ML-r2SCAN meta-GGA gives Gd(SH)3 (P63/m) an estimated band gap Eg of 2.50 eV.
ML-r2SCAN with HSE06 band edges gives O_P in RhSbP (P21/c) (remark: further charges may be stable) an acceptor ionization energy (0/1-) of 0.36 eV.
ML-r2SCAN+U+rVV10 predicts that the (001) surface of Ni5Cr2O10 (P-1) has an ionization potential (IP) of 5.78 eV.
ML-r2SCAN meta-GGA gives RhPSe (P21/c) an estimated band gap Eg of 0.63 eV.